Task: estimate the ML-DFT (r2SCAN) result for Li2Dy6Hf2PtSe3 (space group P4/mmm).
Answer: unscreened plasma frequency 2.8 eV

Q: What does ML-DFT (r2SCAN) give for BaLa$_{12}$In$_4$Co$_4$Ir (space group P4/mmm)?
A: The unscreened plasma frequency is 2.4 eV.

Q: What does ML-DFT (r2SCAN) give for ordered ScAl4FeCuTe0.5S8.5 (space group F-43m, #216)?
A: The unscreened plasma frequency is 0.5 eV.

Q: What does ML-DFT (r2SCAN) give for Ti$_5$CrRh$_4$ (space group P4/mmm)?
A: The unscreened plasma frequency is 3.9 eV.

Q: What does ML-DFT (r2SCAN) give for Ca$_4$Ni$_4$BiAs$_5$ (space group Pmma)?
A: The unscreened plasma frequency is 3.2 eV.

Q: What does ML-DFT (r2SCAN) give for Th$_2$Au$_2$In (space group P4/mbm)?
A: The unscreened plasma frequency is 3.4 eV.

Task: estimate the ML-DFT (r2SCAN) result for Rb$_3$Ba$_4$Ir$_4$ (space group C2/m).
Answer: ħω_p (r²SCAN) 1.7 eV

Q: What does ML-DFT (r2SCAN) give for CoPd$_2$Si$_8$ (space group C2/m)?
A: The unscreened plasma frequency is 3.6 eV.

Task: estimate the ML-DFT (r2SCAN) result for La$_2$CoMgAg (space group P4/mmm).
Answer: unscreened plasma frequency 3.4 eV

Task: estimate the ML-DFT (r2SCAN) result for Cr$_2$MnSiC (space group Cmcm).
Answer: unscreened plasma frequency 2.2 eV

Q: What does ML-DFT (r2SCAN) give for CoCdSb (space group F$\bar{4}$3m)?
A: The unscreened plasma frequency is 4.3 eV.

Q: What does ML-DFT (r2SCAN) give for Al$_6$CoCu$_2$Ni$_6$W$_2$ (space group Cc)?
A: The unscreened plasma frequency is 2.8 eV.

Task: estimate the ML-r²SCAN+rVV10 result for AgTa$_4$Se$_6$S$_2$ (space group C2/m).
Answer: unscreened plasma frequency 2.3 eV

Task: estimate the ML-DFT (r2SCAN) result for Zr2CuZn16 (space group R3m).
Answer: unscreened plasma frequency 3.8 eV

Task: estimate the ML-r²SCAN+rVV10 result for Ba$_2$Ca$_2$Bi$_2$P (space group C2/m).
Answer: unscreened plasma frequency 2.0 eV

Task: estimate the ML-DFT (r2SCAN) result for ZrFe$_5$Ir$_6$ (space group Immm).
Answer: unscreened plasma frequency 3.1 eV